Within ML-r2SCAN, quasi-harmonic to first order, Cs2RbK2ReO6 (C2/m) is found to have a mean linear thermal expansion coefficient at room temperature from r2SCAN of 23 ppm/°C.
GaMgPd4Zn2 (P4/mmm) was studied in ML-r2SCAN, quasi-harmonic to first order, where its mean linear thermal expansion coefficient at room temperature from r2SCAN equals 16 ppm/°C.
Ge9O3N10 (P21/m) was studied in ML-r2SCAN meta-GGA, where its mean linear CTE at room temperature equals 2 ppm/°C.
Within ML-r2SCAN, quasi-harmonic to first order, N6O2Zr9 (P-3m1) is found to have a mean linear thermal expansion coefficient at room temperature from r2SCAN of 7 ppm/°C.
Within ML-r2SCAN, quasi-harmonic to first order, B3Ru7 (P6_3mc) is found to have a mean linear thermal expansion coefficient at room temperature from r2SCAN of 7 ppm/°C.
Within ML-r2SCAN meta-GGA, Co2GeLaNi2 (P2/m) is found to have a mean linear CTE at room temperature of 12 ppm/°C.
Within ML-r2SCAN, quasi-harmonic to first order, strontium orthosilicate (P2_1/c) is found to have a mean linear thermal expansion coefficient at room temperature from r2SCAN of 11 ppm/°C.
AsGe3N2 (C2/m) was studied in ML-r2SCAN+rVV10, quasi-harmonic to first order, where its mean linear thermal expansion coefficient at room temperature from r2SCAN equals 5 ppm/°C.
Within ML-r2SCAN, quasi-harmonic to first order, O7RaTiUV (C2) is found to have a mean linear thermal expansion coefficient at room temperature from r2SCAN of 7 ppm/°C.
InLaPd8Sc15 (P6_3/mmc) was studied in ML-r2SCAN, quasi-harmonic to first order, where its mean linear thermal expansion coefficient at room temperature from r2SCAN equals 12 ppm/°C.
Gd2O2Se2V (C2/m) was studied in ML-r2SCAN, quasi-harmonic to first order, where its mean linear thermal expansion coefficient at room temperature from r2SCAN equals 10 ppm/°C.
CaGd2O4 (Pnma) was studied in ML-r2SCAN, quasi-harmonic to first order, where its mean linear thermal expansion coefficient at room temperature from r2SCAN equals 13 ppm/°C.
Within ML-r2SCAN meta-GGA, Au4MgZr (Cmmm) is found to have a mean linear CTE at room temperature of 14 ppm/°C.
Within ML-r2SCAN meta-GGA, RaCu2O2 (I41/amd) is found to have a mean linear CTE at room temperature of 10 ppm/°C.
CsGe7P15 (R3m) was studied in ML-r2SCAN+rVV10, where its mean linear CTE at room temperature equals 7 ppm/°C.
FeC2 (P63/mmc) was studied in ML-r2SCAN meta-GGA, where its mean linear CTE at room temperature equals 6 ppm/°C.